Machine-learning estimates, not calculations

SiC, In_C–V_C complex in the +3 charge state, 3C by ML-estimated r2SCAN -> migration energy 6.56 eV